Estimates for ideal, clean interfaces

rutile-type IrO2 (110) on a cubic Fe (110) substrate
functional: ML-estimated r²SCAN+rVV10
separation work: 3.44 J/m2

fcc Cu (111) on a tetragonal ZnGeAs2 (110) substrate
functional: ML-estimated r²SCAN+rVV10
remark: this method failed a lab check: work of separation
separation work: 1.77 J/m2